According to ML-HSE06+SOC, the interface of In0.0625Al0.25Ga0.6875N with MgxZn1−xO (x = 0.0625), strained to GaN (0001) has an estimated band gap E_g of Mg0.0625Zn0.9375O of 2.68 eV. According to ML-HSE06+SOC, InP/In0.3125Al0.6875As on Ge(110) has an estimated band gap E_g of In0.3125Al0.6875As of 1.54 eV. According to ML-HSE06+SOC, the interface of AlxGa1−xAs (x = 0.3125) with ZnSe1−xTex (x = 0.25), strained to GaAs (001) has an estimated band gap E_g of ZnSe0.75Te0.25 of 1.91 eV. At the ML-HSE06+SOC level, the interface of aluminum nitride with Mg0.125Cd0.125Zn0.75O, strained to GaN (0001) shows an estimated band gap E_g of Mg0.125Cd0.125Zn0.75O of 2.45 eV.